Machine-learning estimates, not calculations

## LaPt2(111) (Fd-3m)/CaAg(001) (Cmcm) interface
ML-r²SCAN+rVV10 results
work of separation (WoS): 1.86 J m-2

## HfMo2(110) (Fd-3m)/Nb3Au(100) (Pm-3n) interface
ML-r²SCAN+rVV10 results
work of separation (WoS): 4.7 J m-2

## TiTc(100) (Pm-3m)/PtTe2(0001) (P-3m1) interface
ML-r²SCAN+rVV10 results
work of separation (WoS): 2.23 J m-2

## Cu(110) (Fm-3m)/Lu(0001) (P63/mmc) interface
ML-r²SCAN+rVV10 results
work of separation (WoS): 3.36 J m-2

## ScB12(110) (Fm-3m)/CdS(110) (F-43m) interface
ML-r²SCAN+rVV10 results
remark: this method failed a lab check: work of separation
work of separation (WoS): 1.6 J m-2

## PbS(100) (Fm-3m)/BiInO3(110) (Pna21) interface
ML-r²SCAN+rVV10 results
work of separation (WoS): 0.55 J m-2

## Hf2S(0001) (P63/mmc)/Ti3Ge(101) (I-4) interface
ML-r²SCAN+rVV10 results
work of separation (WoS): 3.47 J m-2

## TaSi2(0001) (P6422)/NbN(10-10) (P-6m2) interface
ML-r²SCAN+rVV10 results
work of separation (WoS): 2.84 J m-2

## SrSn(111) (Cmcm)/InGaO3(10-12) (P63/mmc) interface
ML-r²SCAN+rVV10 results
remark: this method failed a lab check: work of separation
work of separation (WoS): 1.51 J m-2

## Pd(110) (Fm-3m)/NbB2(0001) (P6/mmm) interface
ML-r²SCAN+rVV10 results
work of separation (WoS): 5.27 J m-2

## Hf2S(0001) (P63/mmc)/BeF2(10-10) (P3121) interface
ML-r²SCAN+rVV10 results
remark: this method failed a lab check: work of separation
work of separation (WoS): 1.3 J m-2

## SrCaSi(100) (Pnma)/CaSb2O6(11-20) (P-31m) interface
ML-r²SCAN+rVV10 results
work of separation (WoS): 2.06 J m-2